Machine-learning estimates, not calculations

Within ML-HSE06, C substituting for Te in the first coordination shell of F at a site normally held by Te in zinc-blende CdTe is found to have a binding energy (positive if they attract) (between neutral defects) of 1.31 eV.
A complex of S substituting for P and Ti replacing a Ga atom in zinc-blende GaP in F-43m was studied in ML-estimated HSE06, where its binding energy (positive if they attract) (Fermi level at the valence band's top) equals -0.38 eV.
Within ML-estimated HSE06, Sn in place of one Ge atom paired with a missing Si atom in SiGe, ordered as zinc blende (the real alloy is random) is found to have a charge-conserving binding energy for Sn_Ge(0) + v_Si(+1) → Sn_Ge–v_Si(+1) of 0.72 eV.
Within ML-estimated HSE06, Co on C's site next to Ni on C's site in 4H-SiC is found to have a binding energy for E_F pinned at the valence band's top of -0.41 eV.